The (001) surface of NbS31Al8B12 (space group Pm) was studied in an ML model of the study of adsorption in HSE06 (starting from r2SCAN's structures), where its DFT-HSE06 adsorption energy of atomic sulfur equals 0.1 eV.